Q: What does ML-r2SCAN+rVV10 with HSE06 band edges give for single-layer phosphorene on a Ru(11-20) electrode (remark: this method failed a lab check)?
A: The electron Schottky barrier is 0.7 eV.

Task: estimate the ML-r2SCAN+rVV10 with HSE06 band edges result for single-layer BiOCl on a TaN(110) electrode (remark: this method failed a lab check).
Answer: electron Schottky barrier -0.1 eV

Q: What does ML-r2SCAN+rVV10 with HSE06 band edges give for single-layer ZrNCl on a Zn(0001) electrode (remark: this method failed a lab check)?
A: The electron Schottky barrier is 0.2 eV.

Task: estimate the ML-r2SCAN+rVV10 with HSE06 band edges result for single-layer Bi2Se3 on a NbC(100) electrode (remark: this method failed a lab check).
Answer: electron Schottky barrier -0.9 eV

Task: estimate the ML-r2SCAN+rVV10 with HSE06 band edges result for monolayer α-In2Se3 (tetrahedral In down) on NbS2 (remark: this method failed a lab check).
Answer: electron Schottky barrier 1.4 eV

Task: estimate the ML-r2SCAN+rVV10 with HSE06 band edges result for single-layer GaS on a Pt(100) electrode (remark: this method failed a lab check).
Answer: electron Schottky barrier 1.1 eV

Task: estimate the ML-r2SCAN+rVV10 with HSE06 band edges result for single-layer SnS on a Cr(110) electrode (remark: this method failed a lab check).
Answer: electron Schottky barrier 1.0 eV

Task: estimate the ML-r2SCAN+rVV10 with HSE06 band edges result for single-layer SnS2 on a TaC(100) electrode (remark: this method failed a lab check).
Answer: electron Schottky barrier 0.1 eV

Q: What does ML-r2SCAN+rVV10 with HSE06 band edges give for monolayer MoSi2N4 on Bi(01-12) (remark: this method failed a lab check)?
A: The electron Schottky barrier is 0.4 eV.

Task: estimate the ML-r2SCAN+rVV10 with HSE06 band edges result for single-layer SnS on a Pd(110) electrode (remark: this method failed a lab check).
Answer: electron Schottky barrier 0.9 eV

Task: estimate the ML-r2SCAN+rVV10 with HSE06 band edges result for single-layer HfS2 on a NbC(100) electrode (remark: this method failed a lab check).
Answer: electron Schottky barrier 0.3 eV

Task: estimate the ML-r2SCAN+rVV10 with HSE06 band edges result for single-layer antimonene on a Co(10-10) electrode (remark: this method failed a lab check).
Answer: electron Schottky barrier 0.9 eV

Q: What does ML-r2SCAN+rVV10 with HSE06 band edges give for single-layer SnS2 on a Cr(110) electrode (remark: this method failed a lab check)?
A: The electron Schottky barrier is 1.0 eV.

Task: estimate the ML-r2SCAN+rVV10 with HSE06 band edges result for monolayer PbI2 on VSe2 (remark: this method failed a lab check).
Answer: electron Schottky barrier 1.0 eV

Task: estimate the ML-r2SCAN+rVV10 with HSE06 band edges result for monolayer TiS3 on Ni(100) (remark: this method failed a lab check).
Answer: electron Schottky barrier 0.1 eV

Task: estimate the ML-r2SCAN+rVV10 with HSE06 band edges result for single-layer GeSe on a PdTe2 electrode (remark: this method failed a lab check).
Answer: electron Schottky barrier 1.3 eV